| formula | space group | method | Δn(589 nm) |
|---|---|---|---|
| barium yttrium scandium oxide (Ba<sub>2</sub>YScO<sub>5</sub>) | Cmc2<sub>1</sub>, no. 36 | ML-r²SCAN shifted to the HSE06 gap | 0.048 |
| barium aluminum niobium oxide (Ba<sub>2</sub>AlNbO<sub>6</sub>) | P2<sub>1</sub>/c, no. 14 | an ML model of an independent-particle absorption spectrum (r²SCAN, shifted to HSE06's gap) | 0.0095 |
| Cu<sub>2</sub>SnSiHI<sub>3</sub> | P3m1, no. 156 | an ML model of an independent-particle absorption spectrum (r²SCAN, shifted to HSE06's gap) | 0.35 |
| cesium lithium cerium chloride (Cs<sub>5</sub>LiCeCl<sub>11</sub>) | Cm, no. 8 | ML-r²SCAN+rVV10 shifted to the HSE06 gap | 0.060 |